Estimated by a model fitted to DFT

At the surrogate HSE level, a vacancy–vacancy defect pair (V(Zr)–V(Zr)) in monoclinic O2Zr in P21/c, No. 14 (remark: shallow levels aren't counted) shows a (-1/0) defect level below the bottom of the conduction band of 3.5 eV.